- lanthanum zinc aluminum telluride La3ZnAlTe7 (No. 173): ML-r²SCAN+rVV10 stiffness matrix element C44 21 GPa
- molybdenum tetrafluoride (No. 14): ML-r²SCAN+U+rVV10 stiffness matrix element C44 27 GPa
- Mo6RhZn intermetallic (No. 200): ML-r2SCAN stiffness matrix element C44 92 GPa
- Zr2V3Mo intermetallic (No. 1): ML-r2SCAN stiffness matrix element C44 35 GPa
- Ta4Au5Co (P4/mmm): ML-r2SCAN stiffness matrix element C44 88 GPa
- Cs2Y2(Te4O10)(TeO3)2 (No. 2): ML-r2SCAN stiffness matrix element C44 18 GPa
- Rb5SiP3 (Pnma): ML-r²SCAN+rVV10 stiffness matrix element C44 10 GPa
- Ti2NI (No. 216): ML-r2SCAN stiffness matrix element C44 46 GPa
- Bi2MgNi3In4 intermetallic (No. 115): ML-r2SCAN stiffness matrix element C44 27 GPa
- Ti3PtGa2 (P4/mmm): ML-r2SCAN stiffness matrix element C44 105 GPa
- YMnCuZn intermetallic (No. 160): ML-r2SCAN stiffness matrix element C44 33 GPa
- BaMo2O4(PO4)2 (P21/c): ML-r2SCAN stiffness matrix element C44 36 GPa